These calculated values have been blurred a little, so none is exact

Formula	System	Functional	Pair binding energy for a Fermi level at mid-gap [eV]
zinc-blende GaAs	first-neighbour pair formed by Ga occupying one As site and the S-on-As substitution	approximate HSE06	0.85